Neural-network predictions for known or invented materials.

ML-r2SCAN+U shifted to the HSE06 gap gives NiAl2O3(O2) (space group P21/c) a birefringence Δn at 589 nm of 0.47. ML-r2SCAN shifted to the HSE06 gap+SOC predicts that FrBiF6 (space group R-3) has a birefringence Δn at 589 nm of 0.0114. ML-r2SCAN shifted to the HSE06 gap+SOC predicts that LiLaSi2Sn2O8 (space group C2/c) has a birefringence Δn at 589 nm of 0.086. ML-r2SCAN shifted to the HSE06 gap predicts that LiPbGaF6 (space group P-31c) has a birefringence Δn at 589 nm of 0.0043. ML-r2SCAN shifted to the HSE06 gap predicts that BiBaGa2O6 (space group C2/c) has a birefringence Δn at 589 nm of 0.53. ML-r2SCAN+rVV10 shifted to the HSE06 gap gives Si14H8ClCuAs4 (space group P2/c) a birefringence Δn at 589 nm of 0.41. ML-r2SCAN shifted to the HSE06 gap+SOC gives Cs6SrH8 (space group R-3) a birefringence Δn at 589 nm of 0.0057. ML-r2SCAN shifted to the HSE06 gap predicts that AgSb(CO3)2 (space group C2/c) has a birefringence Δn at 589 nm of 0.213. ML-r2SCAN shifted to the HSE06 gap predicts that CsS2O6 (space group R-3m) has a birefringence Δn at 589 nm of 0.061. ML-r2SCAN+rVV10 shifted to the HSE06 gap gives Ca2BaSbBr3 (space group P4/mmm) a birefringence Δn at 589 nm of 0.28. ML-r2SCAN shifted to the HSE06 gap predicts that Ho2ScInS6 (space group R3) has a birefringence Δn at 589 nm of 0.025. ML-r2SCAN+rVV10 shifted to the HSE06 gap predicts that BaAgSbSe3 (space group C2/c) has a birefringence Δn at 589 nm of 0.47. ML-r2SCAN+rVV10 shifted to the HSE06 gap gives CsLaTeO (space group R3m) a birefringence Δn at 589 nm of 0.198. ML-r2SCAN+rVV10 shifted to the HSE06 gap gives C6H11Cl2N3O10 (space group P-1) a birefringence Δn at 589 nm of 0.152. ML-r2SCAN shifted to the HSE06 gap gives Ag2GeSeS2 (space group Cmc21) a birefringence Δn at 589 nm of 0.30. ML-r2SCAN+rVV10 shifted to the HSE06 gap predicts that MnTlBiSe3 (space group P63/m) has a birefringence Δn at 589 nm of 0.49.